Neural-network predictions for real and hypothetical materials:

At the ML-r2SCAN+U level, Sr2Pb2SeO6 in P-1 shows a CBM effective mass of 0.8 mₑ.

At the ML-r2SCAN+rVV10 level, the potassium silver indium chloride KAg2InCl6 in R3 shows a CBM effective mass of 0.4 mₑ.

At the ML-r2SCAN+U level, Ni2MnF8 in C2/m shows a CBM effective mass of 5 mₑ.

According to ML-r²SCAN, the barium silver fluoride Ba5Ag2F12 in C2/m has a CBM effective mass of 0.7 mₑ.

According to ML-r²SCAN, Lu16Zr15SnO56 in Cm has a CBM effective mass of 2.0 mₑ.

At the ML-r2SCAN+rVV10 level, SiCN2 in Pmn21 shows a CBM effective mass of 0.6 mₑ.

At the ML-r2SCAN+U level, NaUCl4 in I41/a shows a CBM effective mass of 10 mₑ.

According to ML-r2SCAN+rVV10, the scandium molybdenum tungsten oxide Sc4Mo3W3O24 in R-3c has a CBM effective mass of 3 mₑ.

At the ML-r2SCAN+rVV10 level, C8H7F3O6ZnS in P-1 shows a CBM effective mass of 6 mₑ.

According to ML-r²SCAN, H22C28Br3N3O10 in P-1 has a CBM effective mass of 12 mₑ.

According to ML-r2SCAN+rVV10, In6Hg3Se9Br4Cl2 in P-43m has a CBM effective mass of 0.21 mₑ.

According to ML-r²SCAN, the cadmium iridium fluoride Cd3IrF10 in P3121 has a CBM effective mass of 26 mₑ.

According to ML-r²SCAN, La3Cu6Bi2SbSe6O6 in P-1 has a CBM effective mass of 0.5 mₑ.

According to ML-r2SCAN+U, KNi2TeS6 in R3 has a CBM effective mass of 2.5 mₑ.

According to ML-r2SCAN+rVV10, TiBe2InP4N10 in P21 has a CBM effective mass of 7 mₑ.

At the ML-r²SCAN level, the thallium beryllium protactinium oxide TlBe2PaO6 in Fm-3m shows a CBM effective mass of 0.8 mₑ.